Machine-learning estimates, not calculations

Formula, Theory, Remark, Work of separation [J m-2]
NbP (001) covered by hexagonal La (0001), estimated r²SCAN+rVV10, -, 3.16
FeNi₃ (111) covered by YbPd (110), estimated r²SCAN+rVV10, -, 2.8
Y₂BiO₂ (001) covered by Ga (001), estimated r²SCAN+rVV10, -, 2.35
KSnAs (101̄0) covered by Rh (100), estimated r²SCAN+rVV10, this method failed a lab check: work of separation, 2.25
Pm-3m ZrIr3(100) on Fm-3m Cu(111), estimated r²SCAN+rVV10, -, 4.1
TaMoN (001) covered by ScSi (111), estimated r²SCAN+rVV10, -, 1.51
Li₂S (110) covered by Ag₂SeO₄ (011), estimated r²SCAN+rVV10, -, 1.33
Rb₂SnCl₆ (100) covered by MgCN₂ (011̄2), estimated r²SCAN+rVV10, -, 0.25
P6322 Ni3N(0001) on P63/mmc BN(0001), estimated r²SCAN+rVV10, this method failed a lab check: work of separation, 0.39
Im-3m K(110) on I41/amd Sn(101), estimated r²SCAN+rVV10, -, 0.92
NdRhO₃ (001) covered by Rb₂Se (110), estimated r²SCAN+rVV10, -, 1.12
P63/mcm Zr5Al3C(10-11) on Pnma SnSe(100), estimated r²SCAN+rVV10, this method failed a lab check: work of separation, 1.96
P3121 IrGe4(10-10) on P63/mmc GaSe(0001), estimated r²SCAN+rVV10, this method failed a lab check: work of separation, 0.49
OsSi (110) covered by Cu₁₅Si₄ (110), estimated r²SCAN+rVV10, this method failed a lab check: work of separation, 3.39
AlGaAs₂ (100) [zincblende (110)] covered by NbIr₃ (110), estimated r²SCAN+rVV10, this method failed a lab check: work of separation, 3.85
WSe₂ (0001) covered by CrGeTe₃ (0001), estimated r²SCAN+rVV10, -, 0.3
YMg (100) covered by YPt₃ (100), estimated r²SCAN+rVV10, -, 4.51
MgO (100) covered by Al₄CO₄ (010), estimated r²SCAN+rVV10, -, 0.71
rhombohedral Al₂O₃ (011̄2) covered by Mg₃Sb₂ (0001), estimated r²SCAN+rVV10, -, 1.05
Pm-3m SrHg(100) on Fd-3m MgAl2O4(100), estimated r²SCAN+rVV10, this method failed a lab check: work of separation, 2.37
Im-3m Fe(110) on Ama2 Sr2SnS4(100), estimated r²SCAN+rVV10, this method failed a lab check: work of separation, 1.45
cubic NbN (100) covered by La₂BiO₂ (103), estimated r²SCAN+rVV10, -, 1.42
Im-3m Fe(111) on P6/mmm YGa2(11-20), estimated r²SCAN+rVV10, -, 3.55
tetragonal BaTiO₃ (210) covered by V₈N (110), estimated r²SCAN+rVV10, this method failed a lab check: work of separation, 2.63